| Crystal | Symmetry | Case | Theory | Diffusion barrier [eV] |
|---|---|---|---|---|
| C7SiO16 | I-4m2 | O migration by the vacancy mechanism, charge: -2, path: the easiest | ML-HSE06 on a learned potential's paths | 0.8 |
| SrNb4O6 | P4/mmm | O migration by the vacancy mechanism, path: the easiest | ML-r2SCAN on a learned potential's paths | 1.5 |
| AcGaO3 | R-3c | diffusion of interstitial actinium, ion charge: 3, path: the easiest | ML-r2SCAN on a learned potential's paths | 0.7 |
| Mg15HgC8 | F-43m | Hg migration by the vacancy mechanism, charge: 3, path: the easiest | ML-r2SCAN on a learned potential's paths | 2.1 |
| Hg2YFe2AlO7 | Ima2 | mercury vacancy hopping, ion charge: 2, path: the easiest | ML-r2SCAN+U on a learned potential's paths | 0.6 |
| La4Y3ScS8 | R-3m | diffusion of interstitial lanthanum, path: the easiest | ML-r2SCAN on a learned potential's paths | 0.8 |
| SnZrO3 | Amm2 | tin vacancy hopping, ion charge: 2, path: the easiest | ML-HSE06 on a learned potential's paths | 2.2 |
| Zn2P2O7 | C2/c | Zn migration by the vacancy mechanism, charge: 2, path: the easiest | ML-HSE06 on a learned potential's paths | 0.9 |
| SrTi2O5 | C2 | strontium vacancy hopping, ion charge: 2, path: the easiest | ML-HSE06 on a learned potential's paths | 2.6 |
| ZnBe3Te4 | R3m | diffusion of interstitial zinc, ion charge: 2, path: the easiest | ML-HSE06 on a learned potential's paths | 0.4 |
| LaInO3 | Pnma | oxygen vacancy hopping, ion charge: -2, path: the easiest | ML-HSE06 on a learned potential's paths | 0.5 |
| PdSe | P4_2/m | diffusion of interstitial palladium, ion charge: 2, path: the easiest | ML-HSE06 on a learned potential's paths | 0.6 |